crystal  symmetry  system  theory  remark  result
Ba2CdB2S6  C2/m  (100) surface, from the bulk band edges  ML-r2SCAN  -  VBM depth below vacuum 5.1 eV
KBeScS3(116) surface  Cmcm  -  ML-r2SCAN  -  VBM depth below vacuum 5.4 eV
GdYTiSiO7  P-1  oxygen antisite on the silicon site (O(Si)), in the growth that favours it most  ML-r2SCAN with HSE06 band edges  further charges may be stable  defect formation enthalpy with the Fermi energy at midgap 5.1 eV
InSe  P63/mmc  Br on Se's site  ML-r2SCAN+rVV10 with HSE06 band edges  further charges may be stable  (+1/0) thermodynamic transition level above the valence band edge 1.2 eV
K6Hf12B17  Cm  -  ML-r2SCAN  -  shear modulus 35 GPa
Fe3Ni6Al  P21/m  Fe and Ni on each other's sites, charge: 0  ML-r2SCAN  -  total energy change on exchanging the positions of two nearby atoms 0.0 eV
Ba2HgSbP(10-1) surface  P21/m  from the bulk band edges  ML-HSE06  -  VBM depth below vacuum 3.4 eV
AcIr2Al5  Immm  (013) surface  an ML model of the study of adsorption in HSE06 (starting from r2SCAN's structures)  -  HSE06 adsorption energy of Cl -2.1 eV
Te8AsPd3Pt3(001) surface  P4mm  -  ML-r2SCAN  -  energy of adsorption of OOH (r²SCAN meta-GGA) 4.0 eV
monolayer WSe2/WSi2(110)  -  -  ML-r2SCAN+rVV10 with HSE06 band edges  this method failed a lab check  φBn 0.6 eV
RbNa5As2  P3m1  rubidium vacancy diffusion, ion charge: 3, path: the easiest  ML-r2SCAN+rVV10 on a learned potential's paths  -  Em 0.4 eV
FeZn3(10-11) surface  R-3m  -  ML-r2SCAN  -  workfunction 4.4 eV
YEr3CdIr8Pt3  P4mm  -  ML-r2SCAN  -  bulk modulus 202 GPa
Co2GeO4  R-3m  -  ML-r2SCAN+U and PBEsol+U  -  electronic dielectric constant 5.0
In0.9375Al0.0625As0.9375Sb0.0625/GaAs1−xSbx (x = 0.6875) heterojunction on a (001) GaSb substrate  -  -  ML-HSE06 + SOC  this method failed a lab check  valence band lineup (In0.9375Al0.0625As0.9375Sb0.0625 measured from GaAs0.3125Sb0.6875) -0.5 eV
Al7FeMo4Cl28  C2221  -  ML-r2SCAN+rVV10  -  CBM effective mass 31 m₀